ML-r2SCAN predicts that the (122) surface of LaPr3Cd3Ag in Amm2 has an E_vac − E_F of 3.23 eV.

ML-r2SCAN+rVV10 predicts that the MgBa2Rh6 (001) surface in C2/m has an E_vac − E_F of 2.29 eV.

ML-r2SCAN gives the Al3Fe4V (103) surface in P4/mmm an E_vac − E_F of 4.47 eV.

ML-r2SCAN gives the Au4Ni2Cr2Zn5Al5 (103) surface in I4mm an E_vac − E_F of 4.42 eV.

ML-PBEsol gives the (010) surface of CaIrInSn in Amm2 an E_vac − E_F of 3.51 eV.

ML-r2SCAN gives the Ru3TiSi2 (21-31) surface in P6/mmm an E_vac − E_F of 4.70 eV.

ML-r2SCAN+rVV10 gives the In3S4 (10-11) surface in R-3m an E_vac − E_F of 4.92 eV.

ML-r2SCAN gives the (103) surface of EuRu2As2 in I4/mmm an E_vac − E_F of 4.06 eV.

ML-r2SCAN gives the (211) surface of YCa3 in Pm-3m an E_vac − E_F of 2.89 eV.

ML-r2SCAN predicts that the (0001) surface of EuMgSi in P63/mmc has an E_vac − E_F of 2.13 eV.

ML-r2SCAN predicts that the RhB2 (001) surface in Pmmn has an E_vac − E_F of 4.17 eV.

ML-r2SCAN gives the (211) surface of LaMgZn2 in Pnma an E_vac − E_F of 3.39 eV.